# Learned estimates of DFT results for real and hypothetical materials (not calculations)

[ML-r2SCAN meta-GGA] SrCaMnGeO6 (P-31c): magnetic moment per atom = 0.000 μ_B/atom
[ML-r²SCAN+rVV10 with HSE06 band edges] Pnma PrScO3(100) on Fm-3m BaF2(110) (remark: 4f levels left out): CBO (film relative to the substrate) = 0.43 eV
[ML-r²SCAN+rVV10] non-crystalline Al–Si–Se–S (15 at.% Al, 47 at.% Si, 34 at.% Se and 4 at.% S) (remark: a learned potential made the glass): average coordination number = 3.6
[ML-r2SCAN meta-GGA] LaNiBi2 (P4/nmm): reflectance at a wavelength of 450 nm = 45.4 %
[ML-r2SCAN meta-GGA] TaNbWMo (F-43m): energy of formation including the spin-orbit interaction = -0.11 eV per atom
[ML-r2SCAN meta-GGA] Na2HfC2O7 (P-1): Eg (r2SCAN, no SOC) = 4.99 eV
[ML-r²SCAN shifted to the HSE06 gap] Ag3AuAs3O8 (P1): birefringence at 589 nm = 0.30
[ML-r2SCAN meta-GGA] Y2NiIr (P-62c): daylight transmittance of a 10 nm film = 21.0 %
[ML-r²SCAN+rVV10] C20H13BrO5 (P-1): modulus of hydrostatic compression = 10 GPa
[ML-r2SCAN meta-GGA] Na6Zn2CdPb3 (F-43m): λ at the reflectance dip = 522 nm
[ML-r2SCAN meta-GGA] Al2Ta3Rh3 (Pmmm): elastic anisotropy index Aᵁ = 1.14
[ML-r2SCAN meta-GGA] Hf23C6 (Fm-3m): stiffness coefficient c12 = 91 GPa
[ML-r²SCAN+rVV10] Sr6P2NS (Fm-3m) (remark: probably metallic, and in good metals electrons carry most of the heat): κph,min = 0.610 W/m-K
[ML-r²SCAN+rVV10] cubic CdS(111)A/orthorhombic CaB2O4(101): minimum atom–atom distance between film and substrate = 2.29 Å
[ML-r2SCAN meta-GGA] Gd3Ir2 (P21/c): density of states at the Fermi level = 0.580 per eV per atom
[ML-r2SCAN meta-GGA] SrCa3LaAs2Pt4 (Imma): R at the reflectance dip = 36.5 %